Output of a DFT surrogate (not simulated directly).

[ML-r²SCAN+rVV10 with HSE06 band edges] tetragonal tristrontium silicate (110)/tetragonal lutetium orthovanadate (110) junction: hole barrier from Sr3SiO5 into LuVO4 = 2.12 eV
[ML-r²SCAN+rVV10] SnSb2Te4 in Pnma, (013) surface: ionization energy = 4.76 eV
[ML-r²SCAN+rVV10] La3MoAs5 in P21/c: formation enthalpy = -1.21 eV per atom
[ML-r²SCAN] La2O2(CN2) in Fmmm, (111) slab: ionization energy = 4.97 eV
[ML-r²SCAN] SrScO2 in C2/m: modulus of rigidity (G) = 59 GPa
[ML-r²SCAN] Hf2MnSi2 in P4/mbm, (211) slab: vacuum work function = 4.12 eV
[ML-HSE06] AlTl2AsO4 in R-3c: predicted energy gap = 2.98 eV
[ML-r²SCAN] CaMn4Ni4 in I4/m, (100) slab: vacuum work function = 3.12 eV
[ML-HSE06] YFeW2O8 in P-1: ion-clamped dielectric constant = 5.00
[ML-r²SCAN] Ca2BaMoO6 in P21/c (remark: without LO-TO splitting): top zone-centre optical mode = 780 cm-1
[ML-r²SCAN+rVV10] La(001) on PtSi(111) (MnP structure) (remark: this method failed a lab check): interfacial cleavage energy = 3.21 J/m²
[an ML model of a learned potential] amorphous Al45La35Se20 oxide: mass density ρ_m = 4.50 g/cm^3
[ML-r²SCAN, quasi-harmonic to first order] YTi12Mn9Cu3Sb in Pm: r2SCAN-calculated average linear thermal expansivity at room temperature = 11.7 ×10⁻⁶ K⁻¹
[ML-r²SCAN+rVV10] α-W(110)/orthorhombic palladium tetrafluoride (010) (remark: this method failed a lab check): work of separation (WoS) = 5.84 J/m²
[ML-r²SCAN+rVV10] CuAu(101) on Pt-ended PtCoO2(0001) (delafossite structure) (remark: this method failed a lab check): interfacial cleavage energy = 4.29 J/m²
[ML-r²SCAN] Be3Ga8O6N6 in Pmm2, temperature: 300: isotope-pure κ_ph at room temperature, averaged over directions (BTE, r2SCAN) = 35 W m-1 K-1
[ML-r²SCAN+rVV10 with HSE06 band edges] orthorhombic germanium selenide (100)/zircon-type hafnium silicate (101) junction: hole barrier from GeSe into HfSiO4 = 2.64 eV
[ML-r²SCAN] CaGeAs2P in P21, temperature: 300: isotope-pure κ_ph at room temperature, averaged over directions (BTE, r2SCAN) = 2.27 W m-1 K-1
[ML-r²SCAN+rVV10] glassy Si-Al-Y-O-N (cation ratio Si:Al:Y = 50:44:6, N/(N+O) = 0.5) (remark: a learned potential made the glass): material density = 3.14 g/cm^3
[an ML model of a dielectric-dependent hybrid + spin-orbit coupling] NaTaO3/CaSnO3 on PrScO3(001) (remark: this method failed a lab check): electron barrier from NaTaO3 into CaSnO3 = 0.01 eV
[ML-r²SCAN] LaSbAs4 in F-43m: modulus of rigidity (G) = 21.7 GPa
[ML-G0W0 with spin-orbit coupling] NaBi5Nb4O18 in Cm: predicted energy gap = 3.99 eV
[ML-r²SCAN+rVV10] glassy WTaOx (W:Ta = 61:39) (remark: a learned potential made the glass): formation energy per atom (E_form) = -2.51 eV per atom
[ML-r²SCAN] Cu3Ga4Co in I4/mmm, (211) slab: E_surf = 0.94 J/m²